Learned estimates of DFT results (not calculations)

## CrGd3O2 [C2/c, No. 15], (131)-oriented surface
ML-r²SCAN results
work function: 2.87 eV

## Ca2SrF7 [Cm, No. 8]
ML-r²SCAN results
remark: without LO-TO splitting
highest-frequency Γ mode without LO–TO splitting: 413 cm^-1

## PGe2 [C2], P and Ge on each other's sites, charge: 0
ML-r2SCAN+rVV10 results
site-exchange energy for two neighboring atoms: 0.21 eV

## Pm-3n Nb3Ge(111) on P3121 Te(10-10)
ML-r2SCAN+rVV10 results
remark: this method failed a lab check
work of separation (WoS): 3.16 J/m²

## TiFr4Se4 [I-42m, No. 121]
ML-r2SCAN and r2SCAN+rVV10 results
static dielectric constant: 7.5

## amorphous Ge36Se33Ta31
ML-r2SCAN+rVV10 results
remark: a learned potential made the glass
energy of formation from the elements: -0.33 eV per atom

## MgGa2 [P6/mmm], (11-22) surface
ML-r²SCAN results
work function: 3.98 eV

## amorphous 35.9In2O3·43.8SiO2·12.5Ga2O3·7.8Al2O3
ML-r2SCAN+rVV10 results
remark: a learned potential made the glass
energy of formation from the elements: -2.31 eV per atom

## BiPd2Sr2 [Immm, No. 71], (011)-oriented surface
ML-r²SCAN results
E_surf: 0.69 J/m²

## TlAgGeSe3 [Cc, No. 9]
ML-r²SCAN results
formation enthalpy: -0.34 eV per atom

## NbBaRbO4 [P212121, No. 19], V_O (q = 0) defect, O-rich
ML-r²SCAN results
formation energy E_f: 5.85 eV

## amorphous Si0.72Y0.21Al0.07O1.175N0.457
ML-r2SCAN+rVV10 results
remark: a learned potential made the glass
energy of formation from the elements: -2.59 eV per atom

## V7H7Br3O2S [P-1, No. 2]
ML-HSE06 results
estimated band gap: 2.04 eV

## W2LiO4 [C2/c, No. 15]
ML-r2SCAN+U results
modulus of rigidity: 49 GPa

## amorphous 49.2TiO2·46.1SrO·4.7Al2O3
ML-r2SCAN+rVV10 results
remark: a learned potential made the glass
density: 4.07 g cm⁻³

## PtS2O6 [P21/c, No. 14]
ML-r²SCAN results
static dielectric constant: 6.28

## amorphous SiO2–HfO2 dielectric stack incorporating a layer of Al–In–O with cation fractions of 75% Al and 25% In
ML-r²SCAN results
remark: a learned potential made the glass; this method failed a lab check; the HfO2 is largely crystalline
Vth change: 0.093 V

## C3O6N8 [P21212, No. 18]
ML-r²SCAN results
conduction-band effective mass: 12.5 m0

## Ru7C3 [Pnma, No. 62], (001)-oriented surface
ML-BEEF-vdW, on RPBE's structures results
BEEF-vdW oxygen adsorption energy E_ads: -0.23 eV

## PbBa2TeO6 [C2/m, No. 12], V_Pb (q = 0) defect, Pb-rich
ML-r²SCAN results
formation energy E_f: 3.36 eV

## film of trigonal Ho2O2Se(0001) on cubic Cu2O(111)
ML-r2SCAN+rVV10 with HSE06 band edges results
remark: 4f levels left out
valence band offset (Ho2O2Se relative to Cu2O): -0.07 eV

## Cr(110)/CaF2(110) (fluorite structure)
ML-r2SCAN+rVV10 with HSE06 band edges results
Schottky barrier height for electrons: 3.27 eV

## MnCrNbTa [P42mc, No. 105], (101)-oriented surface
ML-r²SCAN results
work function: 3.87 eV

## Ag3Co [P42/mnm, No. 136]
ML-r²SCAN results
electrical resistivity at 300 K: 6.5 uOhm cm

## film of SiO2(100) (P41212) on tetragonal HgCdTe2(100) [zincblende (110)]
ML-r2SCAN+rVV10 with HSE06 band edges results
valence band offset (SiO2 relative to HgCdTe2): -3.50 eV

## AlIn7O12 [P-1, No. 2]
ML-r2SCAN+rVV10, averaged at 300 K results
average hole effective mass: 4.8 m0

## HgMg3Te4 [P-43m, No. 215], Al_Mg defect
an ML model of the study of a defect (r2SCAN+rVV10, against HSE06's band edges, with one trapped carrier's self-interaction removed) results
remark: further charges may be stable
defect formation energy for a midgap Fermi level, minimized over the allowed atomic chemical potentials: -0.03 eV

## YFeCu2O5 [Pna21, No. 33]
ML-r2SCAN+U results
formation enthalpy: -1.91 eV per atom

## Cu2RbBr3 [Cmcm, No. 63]
ML-r2SCAN+rVV10 results
remark: without LO-TO splitting
highest-frequency Γ mode without LO–TO splitting: 206 cm^-1

## BiZn2Au [P4/mmm, No. 123], (102)-oriented surface
ML-r2SCAN+rVV10 results
E_surf: 0.55 J/m²

## Er5Si3 in contact with Si(110)
ML-r2SCAN with HSE06 band edges results
remark: this method failed a lab check; 4f levels left out
Schottky barrier height for electrons: 0.36 eV

## TlRbCl2 [P4/mmm, No. 123], (113)-oriented surface
ML-r2SCAN+rVV10 results
valence band maximum below the vacuum level: 5.35 eV